Estimates for ideal, clean interfaces

- Y5Ge3(10-10) (P63/mcm) on a GeTe(100) (Fm-3m) substrate: ML-predicted r2SCAN+rVV10 (remark: this method failed a lab check: work of separation) work of interfacial separation 2.24 J m-2
- NdOCl(001) (P4/nmm) on a ZnCr2O4(100) (Fd-3m) substrate: ML-predicted r2SCAN+rVV10 work of interfacial separation 1.59 J m-2